{"compound": "SrTbAgS3", "space_group": "C2/m", "method": "ML-r2SCAN", "electronic permittivity by r2SCAN": 6.08}
{"compound": "glassy SiAlBOxNy (Si:Al:B = 59:27:14, O:N = 50:50)", "method": "ML-r2SCAN+rVV10", "remark": "a learned potential made the glass", "formation energy [eV/atom]": -1.95}
{"compound": "rhombohedral Ba₄MgO₅", "space_group": "R3̄m", "method": "ML-G0W0@HSE06 with spin-orbit coupling", "estimated band gap [eV]": 4.19}
{"compound": "orthorhombic Ti₃V₂O₁₁", "space_group": "I2₁2₁2₁", "method": "ML-r2SCAN+U", "hole mass [m_e]": 3.8}
{"compound": "monoclinic InGa₇Cu₄Sn₄O₂₄", "space_group": "Pc", "method": "ML-r2SCAN+U", "mean electron mass [m_e]": 3.8}
{"compound": "orthorhombic BeHg₄AlS₆", "space_group": "C222", "system": "(110) slab", "method": "an ML model of the study of adsorption in HSE06+D4 (starting from r2SCAN's structures)", "adsorption energy of CH3 by HSE06+D4 [eV]": 0.51}
{"compound": "monoclinic Mn₂TiTe₆", "space_group": "C2/m", "method": "ML-r2SCAN+rVV10", "bulk modulus [GPa]": 29.9}
{"compound": "β-AlGaO3/β-Al0.25In0.25Ga1.5O3 on β-AlIn0.25Ga0.75O3(−201)", "method": "an ML model of a dielectric-dependent hybrid + SOC", "remark": "this method failed a lab check", "hole barrier from the first layer into the second [eV]": -0.33}
{"compound": "molybdenum(110) bonded to aluminum nitride (112̄0) (wurtzite structure)", "method": "ML-r2SCAN+rVV10", "remark": "this method failed a lab check", "work of separation [J/m²]": 2.63}
{"compound": "orthorhombic BeIn₂S₄", "space_group": "Pnma", "method": "ML-HSEsol", "remark": "without LO-TO splitting", "top optical phonon [cm-1]": 598}
{"compound": "glassy Ta₀.₆₈Ti₀.₃₂O₂.₃₄", "method": "ML-r2SCAN+rVV10", "remark": "a learned potential made the glass", "density [g/cm³]": 6.63}
{"compound": "rhombohedral BaZn₃(CO₃)₄", "space_group": "R32", "method": "ML-r2SCAN", "bulk modulus [GPa]": 110}
{"compound": "orthorhombic Nb₁₈Cr₁₀Fe₃Ru₅", "space_group": "Immm", "system": "(103) slab", "method": "ML-r2SCAN", "work function [eV]": 3.92}
{"compound": "tetragonal TlSc₃(BO₃)₄", "space_group": "I4₁/acd", "method": "ML-r2SCAN+rVV10", "estimated band gap [eV]": 2.49}
{"compound": "bismuth(0001) bonded to Sr-terminated strontium hafnate (101) (orthorhombic perovskite structure)", "method": "ML-r2SCAN+rVV10", "remark": "this method failed a lab check", "work of separation [J/m²]": 0.38}
{"compound": "amorphous HfO2-Al2O3 (31.6 mol% Al2O3, balance HfO2)", "method": "ML-r2SCAN", "remark": "a learned potential made the glass", "static dielectric constant": 14.3}